These notes report only estimates from a machine-learned model of what the named methods would give, not calculations or measurements. Some random noise has been added.

Note on an interstitial silver atom in the interfacial region of PtSi (MnP type)/SiGe(110) (remark: an idealized interface): best-site segregation energy (interface minus semiconductor interior) with ML-predicted r²SCAN is -2.2 eV.
ML-predicted r²SCAN puts the impurity-modified work of separation for the Na(110)/B-terminated TiB2(0001) interface after the addition of 2.8e14 fluorine atoms per square centimetre (remark: not checked against measurements) at about 1.4 J m⁻².
Next is antimony occupying one Si site at the buried interface of Hf5Ge3 (Mn5Si3 type)-covered SiGe(100) (remark: an idealized interface), where ML-predicted r²SCAN puts the best-site segregation energy at -1.0 eV.
The entry for an Al interstitial defect adjacent to Y-site W in cubic Y2O3 (Ia-3, no. 206) records the ML-predicted HSE06 complex binding energy for neutral defects (> 0 is attractive) as about 1.5 eV.
For a La dopant on a Si site neighboring a Ta dopant on a Si site in β-trisilicon tetranitride, the binding energy E<sub>b</sub> for neutral defects (> 0 is attractive) expected from ML-predicted HSE06 is 4.1 eV.
